Estimated by a model fitted to DFT

Pm3̄m Ni₃Si(100)/Fm3̄m ScAs(100) stack by surrogate r²SCAN+rVV10 => W_sep 3.07 J m-2
C2/m CoGe(110) on Pbcn W2C(101) by surrogate r²SCAN+rVV10 => W_sep 4.07 J m-2